Estimates, from a fitted model

Columns: ML-estimated volume per atom [Å³]; ML-estimated thermal conductivity [W/(cm K)]; ML-estimated Debye temperature [K]
CaAsO: 18.6 0.032 330
F2K2O5Sb2: 14.9 0.024 390
SbC4IF10: 16.5 0.012 160
SbCeC2O2F6: 16.1 0.012 210
ClMn: 21 0.027 230
CeEuGe: 29 0.017 200
HgPrKSe3: 29 0.0070 170
KBa4B3O9: 15.7 0.016 280
Bi2Si2O7: 13.9 0.023 360
H8C3SBrN3O: 11.3 0.015 240
Ag4H5PdSO3F3 (#148): 12.6 0.0067 190
YNaC5O7: 12.3 0.031 380
WRuLuKO7: 12.7 0.023 350
ZnLiPSe4: 24 0.020 220
Na6BSb3: 29 0.015 210
Li31Si12: 15.6 0.18 540
Er0.04Bi3.96MgTe7 (#164): 33 0.009 160
Al2Mg9Si8H8O32 (#2): 9.7 0.035 700
Ag2ZrB2O6: 11.8 0.022 340
ClH4KO6Si2: 12.8 0.014 380
CaGe2O2: 16.9 0.061 350
SmKGeS4: 26 0.012 220
Ni3B3ClO10: 10.1 0.052 570
H8P2MoO4: 10.6 0.026 300